Estimated by a model fitted to DFT

1. 4H-SiC, first-neighbour pair formed by Hf on the C sublattice and Te at a site normally held by Si: ML-estimated HSE06 binding energy, neutral complex from neutral partners 0.91 eV
2. monoclinic HfO2 in P21/c, complex of the Hf vacancy and an extra O atom between lattice sites at nearest-neighbour separation: ML-estimated HSE06 fixed-charge binding energy (q = -6) -0.61 eV